NaAlMo4AsSe9 (P-1) | ML-r²SCAN and HSE06 | IR intensity summed over all modes: 1732 km/mol